Estimated by a model fitted to DFT

ML-estimated r²SCAN+rVV10 predicts that P4/mmm FeNi(101) on Pm-3m YPd3(111) has a work of separation of 3.24 J/m². ML-estimated r²SCAN+rVV10 predicts that the ZrS (001)/TiSi (110) interface has a work of separation of 0.94 J/m². ML-estimated r²SCAN+rVV10 gives the CuAl (001)/NaTmS₂ (101̄4) interface (remark: this method failed a lab check: work of separation) a work of separation of 1.27 J/m². ML-estimated r²SCAN+rVV10 gives Pa-3 ZnSe2(110) on C2/m SrBi2O4(100) a work of separation of 0.32 J/m². ML-estimated r²SCAN+rVV10 gives the TaO₂ (110)/NbC (100) interface a work of separation of 1.11 J/m². ML-estimated r²SCAN+rVV10 predicts that the Cs (111)/cubic CdSe (111)A interface (remark: this method failed a lab check: work of separation) has a work of separation of 1.44 J/m². ML-estimated r²SCAN+rVV10 predicts that the W₂B (101)/TiSb₂ (101) interface has a work of separation of 3.54 J/m². ML-estimated r²SCAN+rVV10 predicts that the LaB₆ (111)/SrCO₃ (001) interface (remark: this method failed a lab check: work of separation) has a work of separation of 0.85 J/m².